Surrogate-model predictions:

Within ML-DFT (r2SCAN), Mg₄ThO₆ (space group Cmcm) is found to have a B_0 of 148 GPa.